According to ML-r²SCAN, zinc platinum oxide (ZnPt2O3) in I-4m2 has an estimated band gap of 0.31 eV.

According to ML-r2SCAN with HSE06 band edges, an As atom occupying a Si lattice site (As(Si)) in orthorhombic iron disilicide (remark: further charges may be stable) has a transition level above valence band (+1/0) of 1.34 eV.

According to ML-r²SCAN, Gd2Zr2O7 in Fd-3m (remark: without LO-TO splitting) has a top optical phonon of 771 cm⁻¹.

At the ML-HSE level, C2H10MgN8O4 in P2_1/c shows an estimated band gap of 5.65 eV.

According to ML-r²SCAN, CaDyTaCrN4 in Pmma (remark: 4f levels left out) has an estimated band gap of 0.00 eV.

According to ML-r2SCAN+rVV10 on a learned potential's paths, interstitial Li diffusion in lithium silver vanadium sulfide (LiAg2VS4) in I-4 (ion charge: 1, path: the easiest) has a migration barrier of 0.21 eV.

At the ML-PBE0 level, Pb3PrCa8(PO4)8 in P3 (remark: 4f levels left out) shows an estimated band gap of 2.37 eV.

At the ML-r²SCAN level, the (130) surface of ZrTa3C4 in Cmmm shows a work function of 3.36 eV.

According to ML-r²SCAN, palladium chromium oxide (PdCrO4) in I4_1md has a plasma frequency of 1.19 eV.

According to ML-r²SCAN, a-SiO2 with a crystalline NbTiC2 metal gate (remark: a learned potential made the glass; this method failed a lab check) has an effective work function of 4.04 eV.

At the ML-HSE level, cadmium metaniobate in C222_1 shows an energy of formation of -2.43 eV per atom.

At the ML-r²SCAN level, MgSn(PO4)2 in C2/m (T/K = 300) shows an isotopically pure lattice thermal conductivity of 8.5 W/(m K).

At the ML-r2SCAN+rVV10 level, amorphous Hf0.42Zr0.31Al0.27O1.865 (remark: a learned potential made the glass) shows a Young's modulus of 147 GPa.

According to ML-HSE06 with spin–orbit coupling, an Al0.5Ga0.5As/GaAs0.9375P0.0625 heterostructure, strained to GaAs (001) (remark: this method failed a lab check) has a hole barrier from the first layer into the second of -0.27 eV.

At the ML-r2SCAN+rVV10 level, amorphous In64Si16Hf12Zr8 oxide (remark: a learned potential made the glass) shows a density of 6.40 g/cm³.

According to ML-r²SCAN, IrTa on amorphous HfSiO4 (remark: a learned potential made the glass; this method failed a lab check) has an effective work function of 4.34 eV.